formula; space group; system; functional; defect formation energy [eV]
TiCu7; Fm-3m; neutral vacant Ti site, Ti-rich chemical potentials; ML-r2SCAN; 1.39